Estimated by a model fitted to DFT

rutile SnO2 (space group P42/mnm), Ba on Sn's site next to Ta on Sn's site by surrogate DFT-HSE06 → binding energy (positive if they attract) (Ba_Sn(+1) + Ta_Sn(+1) → Ba_Sn–Ta_Sn(+2)) 0.28 eV